These calculated values have been blurred a little, so none is exact

approximate r2SCAN meta-GGA predicts that vanadium interstitial migration in zinc-blende GaP (No. 216) (charge state 0, unpaired electrons: 5) has a migration energy (Em) for three-dimensional transport of 1.21 eV.